Rough figures, taken from calculations and perturbed at random

{"formula": "monoclinic HfO₂", "case": "silicon–copper complex (Si(Hf)–Cuᵢ)", "xc": "approximate HSE06 hybrid DFT", "E(+2/+1) - E_VBM [eV]": 3.3}
{"formula": "theta-Al2O3", "sg": "C2/m", "case": "Si on Al's site next to Si on Al's site", "xc": "approximate HSE06 hybrid DFT", "E(+2/0) - E_VBM [eV]": 4.87}
{"formula": "MgO", "sg": "#225", "case": "gallium–vacancy complex (Ga(Mg)–V(Mg))", "xc": "approximate HSE06 hybrid DFT", "E(-1/-3) - E_VBM [eV]": 6.43}
{"formula": "Si₂N₂O", "sg": "#36", "case": "fluorine–phosphorus complex (F(O)–P(Si))", "xc": "approximate HSE06 hybrid DFT", "remark": "some electrons of F_O–P_Si(-4) may be the host's own; F_O–P_Si(-4) may not be converged", "E(-2/-4) - E_VBM [eV]": 6.18}
{"formula": "HfZrO₄", "sg": "#7", "case": "tantalum–yttrium complex (Ta(Hf)–Y(Zr)), an ordered alloy", "xc": "approximate HSE06 hybrid DFT", "remark": "some electrons of Ta_Hf–Y_Zr(-4) may be the host's own; some electrons of Ta_Hf–Y_Zr(-5) may be the host's own; Ta_Hf–Y_Zr(-5) may not be converged", "E(-4/-5) - E_VBM [eV]": 5.59}
{"formula": "quartz (SiO₂)", "sg": "#154", "case": "aluminum–boron complex (Al(Si)–B(Si))", "xc": "approximate HSE06 hybrid DFT", "remark": "the host may rearrange around Al_Si–B_Si(+1); the host may rearrange around Al_Si–B_Si(0)", "E(+1/0) - E_VBM [eV]": -0.26}
{"formula": "4H-SiC", "sg": "#186", "case": "gallium dopant on a silicon site (Ga(Si))", "xc": "approximate HSE06 hybrid DFT", "E(0/-1) - E_VBM [eV]": -0.16}
{"formula": "zinc-blende GaAs", "sg": "F-43m", "case": "Be on Ga's site next to Si on As's site", "xc": "approximate HSE06 hybrid DFT", "E(-1/-2) - E_VBM [eV]": 0.23}